A fitted model's guesses for possibly hypothetical materials.

We ran an ML model of a learned potential on amorphous As46Al41Sr13 oxynitride with 25% N and found that its mass density (ρ) is 3.79 g cm⁻³.

When Ga35Ge12Se34Te19 glass is calculated with an ML model of a learned potential, the mass density (ρ) is 4.80 g cm⁻³.

We ran an ML model of a learned potential on Si0.73Mg0.15Al0.12O1.79 glass and found that its mass density (ρ) is 2.33 g cm⁻³.

We ran an ML model of a learned potential on amorphous Ge26Sb4S70 and found that its mass density (ρ) is 2.50 g cm⁻³.